Machine-learning estimates, not calculations

{"formula": "Pna21 BeSiN2(010) on R-3m La2GeI2(0001)", "xc": "estimated r²SCAN+rVV10", "work of separation [J/m²]": 0.27}
{"formula": "Pd₃Sn (110)/PdGa (110) interface", "xc": "estimated r²SCAN+rVV10", "work of separation [J/m²]": 3.47}
{"formula": "P213 FeSi(110) on P42/mnm GeO2(110)", "xc": "estimated r²SCAN+rVV10", "work of separation [J/m²]": 1.23}
{"formula": "Hf (0001)/Xe (111) interface", "xc": "estimated r²SCAN+rVV10", "remark": "this method failed a lab check: work of separation", "work of separation [J/m²]": 0.21}
{"formula": "cubic ZnS (100)/LuN (100) interface", "xc": "estimated r²SCAN+rVV10", "work of separation [J/m²]": 1.18}
{"formula": "Ir (100)/Pt (100) interface", "xc": "estimated r²SCAN+rVV10", "work of separation [J/m²]": 6.04}
{"formula": "TbTe (100)/MnF₂ (110) interface", "xc": "estimated r²SCAN+rVV10", "remark": "this method failed a lab check: work of separation", "work of separation [J/m²]": 1.26}
{"formula": "WSi₂ (001)/Lu₂Ti₂O₇ (100) interface", "xc": "estimated r²SCAN+rVV10", "remark": "this method failed a lab check: work of separation", "work of separation [J/m²]": 1.73}
{"formula": "CuAlS₂ (101)/LiZnP (110) interface", "xc": "estimated r²SCAN+rVV10", "work of separation [J/m²]": 0.99}
{"formula": "Sr₂TiO₄ (001)/Ag₂ZnSnS₄ (001) interface", "xc": "estimated r²SCAN+rVV10", "work of separation [J/m²]": 0.83}
{"formula": "PtGe (001)/AuSn (0001) interface", "xc": "estimated r²SCAN+rVV10", "work of separation [J/m²]": 1.76}
{"formula": "VTc (111)/LaNi₂ (100) interface", "xc": "estimated r²SCAN+rVV10", "work of separation [J/m²]": 3.72}
{"formula": "Nb₃Si₂ (100)/PdGe (101) interface", "xc": "estimated r²SCAN+rVV10", "work of separation [J/m²]": 3.3}
{"formula": "Fm-3m Co(100) on Fm-3m HfB12(111)", "xc": "estimated r²SCAN+rVV10", "work of separation [J/m²]": 5.41}
{"formula": "TiGa₃ (001)/NaBr (100) interface", "xc": "estimated r²SCAN+rVV10", "remark": "this method failed a lab check: work of separation", "work of separation [J/m²]": 0.42}
{"formula": "Pm-3n Nb3Sn(100) on Fm-3m LaBi(100)", "xc": "estimated r²SCAN+rVV10", "work of separation [J/m²]": 1.72}
{"formula": "Pb(001) on LiF(001) (rock salt structure)", "xc": "estimated r²SCAN+rVV10", "remark": "this method failed a lab check: a work of adhesion's change between two substrates", "work of separation [J/m²]": 0.23}
{"formula": "cubic C (100)/ScAlO₃ (001) interface", "xc": "estimated r²SCAN+rVV10", "work of separation [J/m²]": 2.61}
{"formula": "Cmcm ScSi(111) on Fm-3m TaN(100)", "xc": "estimated r²SCAN+rVV10", "work of separation [J/m²]": 2.32}
{"formula": "P6/mmm ScB2(10-11) on Pm-3m RuAl(110)", "xc": "estimated r²SCAN+rVV10", "work of separation [J/m²]": 3.98}
{"formula": "I-43d Y2C3(110) on I4/m Nb5Se4(110)", "xc": "estimated r²SCAN+rVV10", "work of separation [J/m²]": 1.73}
{"formula": "Pt₂B (0001)/V₂B₃ (010) interface", "xc": "estimated r²SCAN+rVV10", "work of separation [J/m²]": 4.54}
{"formula": "film of AgMg (110) on Ti-terminated Mn5Si3-structured Ti₅Si₃ (101̄1)", "xc": "estimated r²SCAN+rVV10", "remark": "this method has passed no lab check, and failed one on pairs that react", "work of separation [J/m²]": 2.32}
{"formula": "SrCN₂ (011̄2)/SrGd₂O₄ (001) interface", "xc": "estimated r²SCAN+rVV10", "work of separation [J/m²]": 0.92}
{"formula": "Fd-3m LiZn(100) on P42/mnm V8N(100)", "xc": "estimated r²SCAN+rVV10", "work of separation [J/m²]": 2.7}
{"formula": "Cu3Au(111) on Li2CO3(001) (zabuyelite structure)", "xc": "estimated r²SCAN+rVV10", "remark": "this method failed a lab check: a work of adhesion's change between two substrates", "work of separation [J/m²]": 0.52}
{"formula": "Nb₄AlC₃ (0001)/YAg (100) interface", "xc": "estimated r²SCAN+rVV10", "work of separation [J/m²]": 2.98}
{"formula": "InGaAs₂ (100) [zincblende (110)]/CsAuCl₃ (112) interface", "xc": "estimated r²SCAN+rVV10", "work of separation [J/m²]": 0.8}
{"formula": "VTc (110)/YRh₂ (110) interface", "xc": "estimated r²SCAN+rVV10", "work of separation [J/m²]": 4.66}
{"formula": "TlBiS₂ (101̄4)/CuInTe₂ (110) interface", "xc": "estimated r²SCAN+rVV10", "work of separation [J/m²]": 0.52}
{"formula": "Nb₂₁S₈ (100)/Mo₃Si (100) interface", "xc": "estimated r²SCAN+rVV10", "work of separation [J/m²]": 3.93}
{"formula": "Sn (100)/MnO₂ (110) interface", "xc": "estimated r²SCAN+rVV10", "remark": "this method failed a lab check: work of separation", "work of separation [J/m²]": 1.49}